Machine-learning estimates, not calculations

When Y2BiO2(101) [I4/mmm] on NdZn(100) [Pm-3m] is calculated with ML-predicted r2SCAN+rVV10, the ideal work of separation (W_sep) is 1.9 J/m^2.

When R32 Ni3Se2(10-11) on I4/mmm Sr3Ti2O7(001) is calculated with ML-predicted r2SCAN+rVV10 (remark: this method failed a lab check: work of separation), the ideal work of separation (W_sep) is 0.6 J/m^2.

When ZrRu(111) [Pm-3m] on Ru5Si3(010) [Pbam] is calculated with ML-predicted r2SCAN+rVV10, the ideal work of separation (W_sep) is 4.9 J/m^2.

We ran ML-predicted r2SCAN+rVV10 on Gd2BiO2(001) [I4/mmm] on Co3O4(100) [Fd-3m] (remark: this method failed a lab check: work of separation) and found that its ideal work of separation (W_sep) is 4.8 J/m^2.

When RuO2(100) [P42/mnm] on CdF2(110) [Fm-3m] is calculated with ML-predicted r2SCAN+rVV10 (remark: this method failed a lab check: work of separation), the ideal work of separation (W_sep) is 1.1 J/m^2.

When NiGe(101) [Pnma] on GaGeTe(0001) [R-3m] is calculated with ML-predicted r2SCAN+rVV10 (remark: this method failed a lab check: work of separation), the ideal work of separation (W_sep) is 0.8 J/m^2.

When Y4C5(100) [Pbam] on NbAu2(11-20) [P6/mmm] is calculated with ML-predicted r2SCAN+rVV10, the ideal work of separation (W_sep) is 2.1 J/m^2.

When Cu(110) [Fm-3m] on NdPt2(110) [Fd-3m] is calculated with ML-predicted r2SCAN+rVV10, the ideal work of separation (W_sep) is 3.2 J/m^2.

We ran ML-predicted r2SCAN+rVV10 on LaRh(010) [Cmcm] on TiGa3(112) [I4/mmm] and found that its ideal work of separation (W_sep) is 2 J/m^2.

When Sr2In2O5(100) [Ima2] on ScNiSb(100) [F-43m] is calculated with ML-predicted r2SCAN+rVV10, the ideal work of separation (W_sep) is 2.6 J/m^2.

When the Ta-terminated TaB2(0001)/Fe(110) interface is calculated with ML-predicted r2SCAN+rVV10 (remark: this method has passed no lab check, and failed one on pairs that react), the separation work is 5.1 J/m^2.

We ran ML-predicted r2SCAN+rVV10 on NbP(001) [I41md] on AuSn4(110) [Ccce] and found that its ideal work of separation (W_sep) is 3 J/m^2.

When ZrSiS(001) [P4/nmm] on Nb4N5(001) [I4/m] is calculated with ML-predicted r2SCAN+rVV10, the ideal work of separation (W_sep) is 1.1 J/m^2.

We ran ML-predicted r2SCAN+rVV10 on Mo2C(010) [Pbcn] on YbIn(111) [Pm-3m] and found that its ideal work of separation (W_sep) is 3.1 J/m^2.

When P63/mmc Zr(10-11) on Im-3m Na(100) is calculated with ML-predicted r2SCAN+rVV10, the ideal work of separation (W_sep) is 1.1 J/m^2.

When Ti3InN(100) [Pm-3m] on ScSb(100) [Fm-3m] is calculated with ML-predicted r2SCAN+rVV10, the ideal work of separation (W_sep) is 3.1 J/m^2.

We ran ML-predicted r2SCAN+rVV10 on the Hf-terminated SrHfO3(101)/Pb(001) interface (remark: this method failed a lab check: a work of adhesion's change between two substrates) and found that its separation work is 0.7 J/m^2.

When Ba4Sb2O(001) [I4/mmm] on CaO(100) [Fm-3m] is calculated with ML-predicted r2SCAN+rVV10, the ideal work of separation (W_sep) is 0.5 J/m^2.

We ran ML-predicted r2SCAN+rVV10 on Pm-3m ScAl3(110) on Pm-3n Mo3Ga(110) and found that its ideal work of separation (W_sep) is 4.5 J/m^2.

When Co2AlSi2(01-11) [P-3m1] on Cu2SnS3(010) [Cc] is calculated with ML-predicted r2SCAN+rVV10 (remark: this method failed a lab check: work of separation), the ideal work of separation (W_sep) is 1.7 J/m^2.

We ran ML-predicted r2SCAN+rVV10 on Ni2Ge(001) [Pnma] on AlPO4(10-10) [P3121] (remark: this method failed a lab check: work of separation) and found that its ideal work of separation (W_sep) is 0.8 J/m^2.

We ran ML-predicted r2SCAN+rVV10 on Pd3B(110) [Pnma] on CaTi2O4(001) [Cmcm] and found that its ideal work of separation (W_sep) is 2.1 J/m^2.

We ran ML-predicted r2SCAN+rVV10 on F-43m GaN(100) on P4/nmm AgLaOS(001) and found that its ideal work of separation (W_sep) is 2.3 J/m^2.

We ran ML-predicted r2SCAN+rVV10 on CoSn2(100) [I4/mcm] on Cu3Sn(001) [Pmmn] and found that its ideal work of separation (W_sep) is 1.4 J/m^2.

When Cr3C2(001) [Pnma] on RuSb2(010) [Pnnm] is calculated with ML-predicted r2SCAN+rVV10 (remark: this method failed a lab check: work of separation), the ideal work of separation (W_sep) is 2.4 J/m^2.

We ran ML-predicted r2SCAN+rVV10 on the TiSi(110)/Cr(110) interface (remark: this method has passed no lab check, and failed one on pairs that react) and found that its separation work is 3.6 J/m^2.

We ran ML-predicted r2SCAN+rVV10 on TaN(100) [Fm-3m] on CaTiO3(001) [Pnma] (remark: this method failed a lab check: work of separation) and found that its ideal work of separation (W_sep) is 1.8 J/m^2.

When I-42d MgGeP2(001) on P-4m2 AlGaAs2(100) [zincblende (110)] is calculated with ML-predicted r2SCAN+rVV10, the ideal work of separation (W_sep) is 1.6 J/m^2.

We ran ML-predicted r2SCAN+rVV10 on P63/mmc Sr(0001) on P42/mnm GeO2(100) (remark: this method failed a lab check: work of separation) and found that its ideal work of separation (W_sep) is 2.1 J/m^2.

We ran ML-predicted r2SCAN+rVV10 on Ca(100) [Fm-3m] on CoGe2(111) [Cmce] and found that its ideal work of separation (W_sep) is 2.3 J/m^2.

We ran ML-predicted r2SCAN+rVV10 on LaYO3(001) [Pnma] on Ho2O3(110) [Ia-3] and found that its ideal work of separation (W_sep) is 1.7 J/m^2.

When FeB(001) [Pnma] on Pd(110) [Fm-3m] is calculated with ML-predicted r2SCAN+rVV10, the ideal work of separation (W_sep) is 3.8 J/m^2.